1. Mg(10-10)/1L-SnSe: ML-r²SCAN+rVV10 with HSE06 band edges (remark: this method failed a lab check) electron barrier 0.37 eV
2. Bi3Ir on amorphous ZrO2: ML-r²SCAN (remark: a learned potential made the glass; this method failed a lab check) effective work function 4.30 eV
3. Ca2Gd3Y5H6O11 in P-4m2: ML-r²SCAN, quasi-harmonic to first order mean linear thermal expansion at 300 K by r2SCAN 9.3 10⁻⁶/K
4. amorphous Sb68Zn26W6 oxide: ML-r²SCAN (remark: a learned potential made the glass) static dielectric constant 14.8
5. Rb4O in I41/amd, (101)-oriented surface: ML-r²SCAN+rVV10 surface energy 0.10 J/m2
6. YSiO2 in R-3m, (001)-oriented surface: ML-r²SCAN work function 3.75 eV
7. SrMg2Bi2 in P-3m1, substitutional Li impurity at the Sr site: ML-HSE (remark: further charges may be stable) transition level above valence band (0/-1) 0.01 eV
8. BiCuO3 in P21/c: ML-r²SCAN (remark: without LO-TO splitting) top optical phonon 665 cm-1
9. TiV3Zn2C2 in P3m1, (0001)-oriented surface: ML-RPBE adsorption energy of H by RPBE -1.18 eV
10. Sr2AuGa4Ge3 in P-4m2: ML-HSE estimated band gap 0.00 eV
11. SrPdIn6 in P4/mmm, (100)-oriented surface: ML-r²SCAN+rVV10 surface energy 0.81 J/m2
12. fersmite (calcium metaniobate), Nb self-interstitial: ML-r²SCAN with HSE06 band edges (remark: further charges may be stable) transition level above valence band (+1/0) 4.02 eV